Every entry in this file is a machine-learned estimate of what the listed functional would return, not a calculated or measured result. Some random noise has been added.

If estimated r2SCAN+rVV10 is used for the Sb(0001)/Mo-ended cubic perovskite-type SrMoO3(001) junction incorporating F at an areal density of 6.4 nm^-2 (remark: this method has passed no lab check, and failed one on pairs that react), the resulting work of separation after relaxation is 0.3 J/m2.
The short answer is that the estimated HSE06 pairing energy (isolated neutral defects minus neutral pair, positive if bound) for an interstitial C atom adjacent to a single S interstitial in BN (F-43m) is 4.9 eV.
The cumulative binding energy obtained with estimated HSE06 for a vacant site bordered by two As and two Se in substitutional positions in Si (Fd-3m) (remark: all defects neutral) is 9.3 eV.
Result for the Co(0001)/B-type pentoxide-type Ta2O5(100) interface with C at an areal density of 2.5 nm^-2 (remark: this method failed a lab check: a work of adhesion's change between two substrates), estimated r2SCAN+rVV10 level, film-substrate work of separation (including relaxation, with the impurity remaining on the surface where it is more stable): 1.1 J/m².
Result for NiAl(110) deposited over 6.5 O atoms per square nanometre on molybdenum disilicide-type MoSi2(001) (remark: this method has passed no lab check, and failed one on pairs that react), estimated r2SCAN+rVV10 level, interfacial work of separation: 2.1 J/m2.
In the case of K(110) bonded to N-ended ε-Fe2N-type Ta2N(0001) with 1.7e14 atoms/cm² of Mg in between (remark: not checked against measurements), the impurity-modified work of separation from estimated r2SCAN is about 1.1 J/m².
According to estimated HSE06, the neutral-interstitial binding energy for one W atom in an interstitial position bound to the Se2V complex in germanium equals 2.43 eV.
In the case of the Sb-on-N substitution as a nearest neighbour of the Bi_N substitutional defect in AlN (P63mc) (remark: all defects neutral), the pairwise binding energy from estimated HSE06 is about 1.90 eV.
Estimated HSE06 | the Br_O substitutional defect adjacent to As on the O sublattice in In2O3 (remark: all defects neutral) | pair binding energy | 0.7 eV
In estimated r2SCAN+rVV10, the interfacial work of separation (both surfaces relaxed, impurity retained by the one that binds it more strongly) associated with an overlayer of Pt(111) on B-ended aluminium diboride-type TiB2(0001) with 0.56 ML of Zr at the buried interface (remark: this method has passed no lab check, and failed one on pairs that react) is 5.2 J/m².
The estimated HSE06 result for the binding energy of a complex of H substituting for O and one F atom in an interstitial position at nearest-neighbour separation in wurtzite ZnO (remark: all defects neutral) is 1.8 eV.
The neutral complex binding energy obtained with estimated HSE06 for the nearest-neighbour pair of a single Zn atom replacing Ge and a monovacancy in germanium is 0.8 eV.
In this work, the pair binding strength (energy by which the neutral pair lies below its separate neutral constituents) for the nearest-neighbour pair of a single Ta interstitial and Hf on the Al sublattice in AlAs (F-43m) at the estimated HSE06 level is 1.1 eV.
The estimated r2SCAN data give the work of separation (relaxed separated slabs minus the joined interface, per unit area, with the impurity on its preferred side) for Be(0001)/rock salt-type KBr(110) with 1/3 ML of O between film and substrate (remark: not checked against measurements) as about 0.3 J/m².
For the segregation energy (energy change on moving the dopant from inside the semiconductor to its most stable interface site) for a single Ag interstitial at the junction of Y and Si(111) (remark: an idealized interface), the estimated r2SCAN value is -3.21 eV.
Based on estimated r2SCAN, the interfacial segregation energy (energy at the preferred interface site, taking the semiconductor interior as zero) for N at a site normally held by Ge at the buried interface of TiSi-covered Ge(111) (remark: an idealized interface) is estimated at -3.8 eV.
The neutral-interstitial binding energy that estimated HSE06 assigns to the complex formed when interstitial Cl joins a dopant-vacancy complex of composition C4V in silicon is 3.73 eV.
